{"compound": "a-HfSiO4 with a Cr3Ir metal gate, with 2 interfacial O atoms per nm²", "method": "ML-r²SCAN", "remark": "a learned potential made the glass", "work per unit area to separate the interface without relaxation [J/m^2]": 1.63}
{"compound": "trigonal K3NaLi2O8", "space_group": "P-3m1, trigonal", "method": "ML-r2SCAN+U", "remark": "without LO-TO splitting", "ω_max(Γ) [cm-1]": 1060}
{"compound": "tetragonal Sr3CaB8MoO19", "space_group": "I4/mmm, tetragonal", "method": "ML-r2SCAN+rVV10", "predicted band gap Eg [eV]": 2.99}
{"compound": "Sc2Ga3N5", "space_group": "Pm", "system": "(110) surface, from the bulk band edges", "method": "ML-r²SCAN", "IP [eV]": 4.77}
{"compound": "a-SiO2/(Th,Zr)Ox/a-HfO2 (Th:Zr = 50:50 in the interlayer)", "method": "ML-r²SCAN", "remark": "a learned potential made the glass; this method failed a lab check; the HfO2 is largely crystalline", "ΔVt [V]": -0.260}
{"compound": "monoclinic RbSnF3", "space_group": "P21/c, monoclinic", "system": "Rb_Sn center, under the most favorable growth conditions for the defect", "method": "ML-r2SCAN with HSE06 band edges", "remark": "further charges may be stable", "formation energy (EF = Eg/2) [eV]": 0.66}
{"compound": "BiPt on amorphous HfO2", "method": "ML-r²SCAN", "remark": "a learned potential made the glass; this method failed a lab check", "effective work function (EWF) [eV]": 4.34}
{"compound": "P-1 HZO(101) [baddeleyite (-101)] covered by Fm-3m cobalt disilicide (110)", "method": "ML-r2SCAN+rVV10", "remark": "this method failed a lab check", "work of separation [J/m^2]": 1.47}